A fitted model's guesses for known or invented materials

Ni$_{3}$C(01$\bar{1}$2) covered by rhombohedral MoS$_{2}$(0001) by ML-r2SCAN+rVV10 (remark: this method failed a lab check) => work of separation 1.70 J/m²
SrNb$_{2}$O$_{6}$(011) covered by TiAl(110) by ML-r2SCAN+rVV10 (remark: this method failed a lab check) => work of separation 1.34 J/m²
PdCoO$_{2}$(0001) covered by ScPt$_{3}$(110) by ML-r2SCAN+rVV10 (remark: this method failed a lab check) => work of separation 4.79 J/m²
hexagonal Si$_{3}$N$_{4}$(10$\bar{1}$0) covered by Ag$_{2}$BaS$_{2}$(10$\bar{1}$1) by ML-r2SCAN+rVV10 (remark: this method failed a lab check) => work of separation 1.40 J/m²
KTbS$_{2}$(10$\bar{1}$4) covered by InF$_{3}$(0001) by ML-r2SCAN+rVV10 (remark: this method failed a lab check) => work of separation 0.99 J/m²
P63/mmc WSe2(0001) on P212121 BeO2H2(011) by ML-r2SCAN+rVV10 (remark: this method failed a lab check) => work of separation 0.25 J/m²
GaSe(0001) [P6$_{3}$/mmc] covered by TlInSe$_{2}$(211) by ML-r2SCAN+rVV10 (remark: this method failed a lab check) => work of separation 0.23 J/m²
Pnma K2SO4(010) on Fd-3m Si(100) by ML-r2SCAN+rVV10 (remark: this method failed a lab check) => work of separation 0.66 J/m²